Machine-learning estimates for possibly hypothetical materials (not simulated directly)

ML-r2SCAN meta-GGA gives KTaSi2O7 (space group P4bm) (temperature: 300) a mean κ_lat at 300 K with no phonon–isotope scattering (r2SCAN phonon BTE) of 2.04 W m⁻¹ K⁻¹. ML-r2SCAN meta-GGA gives ScIn7N8 (space group P4/mmm) (at 300 K) a lattice thermal conductivity κ_pure of isotopically pure material of 21.1 W m⁻¹ K⁻¹. ML-r²SCAN+rVV10 predicts that ordered In₀.₅Al₀.₅Cl₂ (space group Pnma) (at 300 K) has a lattice thermal conductivity κ_pure of isotopically pure material of 0.37 W m⁻¹ K⁻¹. ML-r2SCAN meta-GGA predicts that AuO₂Rh (space group R3̄m) has a mean κ_lat at 300 K with no phonon–isotope scattering (r2SCAN phonon BTE) of 78 W m⁻¹ K⁻¹. ML-r2SCAN meta-GGA gives Ag₁₀Ir₃O₁₅Tc₂ (space group Pccn) (at 300 K) a lattice thermal conductivity κ_pure of isotopically pure material of 2.59 W m⁻¹ K⁻¹. ML-r2SCAN meta-GGA predicts that Mg3In2Te6 (space group P1) (temperature: 300) has a mean κ_lat at 300 K with no phonon–isotope scattering (r2SCAN phonon BTE) of 2.81 W m⁻¹ K⁻¹. ML-r2SCAN meta-GGA gives Br₂Fe₃O₈ScTm₂ (space group C2) (at 300 K) a lattice thermal conductivity κ_pure of isotopically pure material of 6.0 W m⁻¹ K⁻¹. ML-r²SCAN+U+rVV10 predicts that Fe2H3AuO6 (space group R32) (at 300 K) has a lattice thermal conductivity κ_pure of isotopically pure material of 6.9 W m⁻¹ K⁻¹. ML-r2SCAN meta-GGA predicts that NaCu3Hf2O6 (space group C2/m) (temperature: 300) has a mean κ_lat at 300 K with no phonon–isotope scattering (r2SCAN phonon BTE) of 7.8 W m⁻¹ K⁻¹. ML-r2SCAN meta-GGA predicts that BiO₃Sc (space group C2/c) has a mean κ_lat at 300 K with no phonon–isotope scattering (r2SCAN phonon BTE) of 2.28 W m⁻¹ K⁻¹. ML-r2SCAN meta-GGA gives BaGa(AlO3)F2 (space group P-62c) a mean κ_lat at 300 K with no phonon–isotope scattering (r2SCAN phonon BTE) of 3.5 W m⁻¹ K⁻¹. ML-r²SCAN+rVV10 predicts that AgCl₄Li (space group C2/c) has a mean κ_lat at 300 K with no phonon–isotope scattering (r2SCAN phonon BTE) of 1.17 W m⁻¹ K⁻¹. ML-r²SCAN+rVV10 predicts that Ge10Te2As10Se3 (space group P1) (at 300 K) has a lattice thermal conductivity κ_pure of isotopically pure material of 5.7 W m⁻¹ K⁻¹. ML-r2SCAN meta-GGA predicts that AlBiGa₂Nd₄O₁₂ (space group C2) (at 300 K) has a lattice thermal conductivity κ_pure of isotopically pure material of 2.73 W m⁻¹ K⁻¹. ML-r2SCAN meta-GGA predicts that B₄BiGa₂GdO₁₂ (space group Pnnm) has a mean κ_lat at 300 K with no phonon–isotope scattering (r2SCAN phonon BTE) of 3.9 W m⁻¹ K⁻¹. ML-r²SCAN+rVV10 gives AgBaLaSTe₂ (space group Cmcm) (at 300 K) a lattice thermal conductivity κ_pure of isotopically pure material of 1.77 W m⁻¹ K⁻¹. ML-r2SCAN meta-GGA gives ordered In₀.₂₅Ga₀.₇₅N (space group Amm2) (at 300 K) a lattice thermal conductivity κ_pure of isotopically pure material of 92 W m⁻¹ K⁻¹. ML-r²SCAN+rVV10 gives BaMgS₂ (space group I4̄2d) (at 300 K) a lattice thermal conductivity κ_pure of isotopically pure material of 1.70 W m⁻¹ K⁻¹. ML-r2SCAN meta-GGA gives CLiNaO₃ (space group P6̄) a mean κ_lat at 300 K with no phonon–isotope scattering (r2SCAN phonon BTE) of 2.19 W m⁻¹ K⁻¹. ML-r2SCAN meta-GGA predicts that FeO₄Ta (space group P2₁/c) (at 300 K) has a lattice thermal conductivity κ_pure of isotopically pure material of 6.3 W m⁻¹ K⁻¹. ML-r²SCAN+U gives CrO₄Ta (space group C2/m) (at 300 K) a lattice thermal conductivity κ_pure of isotopically pure material of 20.5 W m⁻¹ K⁻¹. ML-r2SCAN meta-GGA gives O₆PbTaTlZr (space group R3m) (at 300 K) a lattice thermal conductivity κ_pure of isotopically pure material of 1.59 W m⁻¹ K⁻¹. ML-r²SCAN+rVV10 predicts that BiIn₂PSi₂Sn₂ (space group P2₁) has a mean κ_lat at 300 K with no phonon–isotope scattering (r2SCAN phonon BTE) of 7.7 W m⁻¹ K⁻¹. ML-r²SCAN+rVV10 gives Rb₂S₃SeZnZr (space group P2₁/m) (at 300 K) a lattice thermal conductivity κ_pure of isotopically pure material of 1.26 W m⁻¹ K⁻¹. ML-r²SCAN+rVV10 gives In₂Se₃Sn (space group C2) (at 300 K) a lattice thermal conductivity κ_pure of isotopically pure material of 0.67 W m⁻¹ K⁻¹. ML-r²SCAN+rVV10 predicts that LaRbSe₂ (space group R3̄m) (at 300 K) has a lattice thermal conductivity κ_pure of isotopically pure material of 3.17 W m⁻¹ K⁻¹. ML-r²SCAN+rVV10 gives Ga₂HgS₃Se (space group P1) (temperature: 300) a mean κ_lat at 300 K with no phonon–isotope scattering (r2SCAN phonon BTE) of 1.95 W m⁻¹ K⁻¹. ML-r2SCAN meta-GGA gives Al₇C₃P₃ (space group P6₃mc) (at 300 K) a lattice thermal conductivity κ_pure of isotopically pure material of 19.4 W m⁻¹ K⁻¹. ML-r2SCAN meta-GGA predicts that TlAg(SO4)2 (space group P-1) (at 300 K) has a lattice thermal conductivity κ_pure of isotopically pure material of 0.86 W m⁻¹ K⁻¹. ML-r2SCAN meta-GGA predicts that BaO₄Te (space group P2/c) (at 300 K) has a lattice thermal conductivity κ_pure of isotopically pure material of 3.3 W m⁻¹ K⁻¹. ML-r2SCAN meta-GGA predicts that BBi₃Ge₅O₁₈Th (space group P1) (temperature: 300) has a mean κ_lat at 300 K with no phonon–isotope scattering (r2SCAN phonon BTE) of 1.36 W m⁻¹ K⁻¹. ML-r2SCAN meta-GGA gives Bi₄O₁₂PbSrTe (space group P4/mmm) (at 300 K) a lattice thermal conductivity κ_pure of isotopically pure material of 2.03 W m⁻¹ K⁻¹.